# Values estimated by a neural network for known or invented materials

Co2Sn3S3 in R-3 | ML-r²SCAN | me*[001]: 1.97 m_e
yttrium indium oxide (YInO3) in P6_3/mmc | ML-r²SCAN | me*[001]: 0.40 m_e